Learned estimates of DFT results for possibly hypothetical materials:

Crystal & Space group & System & Theory & Remark & Result \\
\hline
Mg$_3$N$_4$SrTi & I4$_1$/a & tin substituting for titanium (Sn$_{Ti}$), defect formation energy minimized over growth conditions & ML-r2SCAN with HSE06 band edges & further charges may be stable & formation energy with the Fermi level at midgap 0.9 eV \\
In$_{16}$Nb$_3$Sb$_9$Se$_4$(010) surface & P1 & - & ML-r2SCAN+rVV10 & - & surface energy per unit area 0.6 J/m^2 \\
Ag$_2$As$_2$Ba(101) surface & I4/mmm & - & ML-DFT (r2SCAN) & - & work function 4.0 eV \\
Ca$_2$F$_{12}$Li$_2$LuNd & P3 & magnesium substituting for lutetium (Mg$_{Lu}$), defect formation energy minimized over growth conditions & ML-r2SCAN with HSE06 band edges & further charges may be stable & formation energy with the Fermi level at midgap -1.2 eV \\
Ca$_3$F$_{30}$P$_4$Pb & P1 & - & ML-DFT (r2SCAN) & - & static dielectric constant ε$_0$ 4.9 \\
glassy SnO$_2$-Al$_2$O$_3$-WO$_3$-MgO (molar ratio 78:9.9:8.8:3.3) & - & - & ML-DFT (r2SCAN) & a learned potential made the glass & static dielectric constant 14 \\
P-3m1 ZrTe2(0001) on Fm-3m CaO(100), fit 2 & - & - & ML-r2SCAN+rVV10 with HSE06 band edges & this method failed a lab check & Schottky barrier Φ$_n$ 4.4 eV \\
Pb$_6$Se$_8$Zr & Fm$\bar{3}$m & - & ML-hybrid DFT (HSE06) & - & predicted E$_{gap}$ 1.2 eV \\
2H-silver aluminium oxide & - & chlorine substituting for oxygen (Cl$_{O}$) & ML-r2SCAN with HSE06 band edges & further charges may be stable & E(+/0) - E$_{VBM}$ 2.8 eV \\
AgTa$_{0.75}$Nb$_{0.25}$O$_3$/LaInO$_3$ interface (substrate: Sr$_{0.5}$Pb$_{0.5}$Hf$_{0.5}$Sn$_{0.5}$O$_3$(001)) & - & - & an ML model of a dielectric-dependent hybrid+SOC & this method failed a lab check & conduction band offset of the second layer with respect to the first layer 1.4 eV \\
Al$_3$Ba$_6$Cl$_3$O$_4$Se$_8$Sr$_3$ & Pnma & - & ML-hybrid DFT (HSE06) & - & predicted E$_{gap}$ 3.8 eV \\
PbCoBO4 & P-1 & - & ML-DFT (r2SCAN) & - & effective mass of a hole (m*$_h$) 2.9 m_0 \\